According to ML-r2SCAN+rVV10, a Ca4Sb2O (001)/Ru (0001) stack (remark: this method failed a lab check) has a work of separation (WoS) of 2.0 J/m². At the ML-r2SCAN+rVV10 level, Cc Cu2GeS3(010) on I-42m Cu2ZnGeSe4(101) (remark: this method failed a lab check) shows a work of separation (WoS) of 0.8 J/m². At the ML-r2SCAN+rVV10 level, a Nb (110)/LuS (100) stack (remark: this method failed a lab check) shows a work of separation (WoS) of 2.1 J/m². At the ML-r2SCAN+rVV10 level, Fm-3m KCl(100) on Ia-3 La2O3(110) (remark: this method failed a lab check) shows a work of separation (WoS) of 0.5 J/m². According to ML-r2SCAN+rVV10, Pmn21 Cu2MgSiS4(010) on Fd-3m C(110), fit 4 (remark: this method failed a lab check) has a work of separation (WoS) of 1.1 J/m². At the ML-r2SCAN+rVV10 level, a Nb3Te4 (10-10)/AgInTe2 (001) stack, fit 2 (remark: this method failed a lab check) shows a work of separation (WoS) of 0.9 J/m². At the ML-r2SCAN+rVV10 level, Fm-3m YB12(110) on P42/nmc ZrO2(101) (remark: this method failed a lab check) shows a work of separation (WoS) of 2.1 J/m². According to ML-r2SCAN+rVV10, a RuSi (100)/CaPtO3 (110) stack (remark: this method failed a lab check) has a work of separation (WoS) of 3.2 J/m². At the ML-r2SCAN+rVV10 level, a CoSi2 (110)/4H SiC (11-20) stack (remark: this method failed a lab check) shows a work of separation (WoS) of 3.1 J/m². At the ML-r2SCAN+rVV10 level, a XeF3 (10-1)/SrF2 (111) stack (remark: this method failed a lab check) shows a work of separation (WoS) of 0.3 J/m². According to ML-r2SCAN+rVV10, a LaS (100)/Sb (0001) stack (remark: this method failed a lab check) has a work of separation (WoS) of 0.9 J/m². At the ML-r2SCAN+rVV10 level, a SrMoO4 (101)/CuInSe2 (110) stack (remark: this method failed a lab check) shows a work of separation (WoS) of 0.6 J/m².